Surrogate-model predictions for real and hypothetical materials

Compound & Space group & Method & Work function [eV] \\
\hline
BeRhZn (1 0 0) & Fdd2, #43 & ML-r2SCAN & 4.63 \\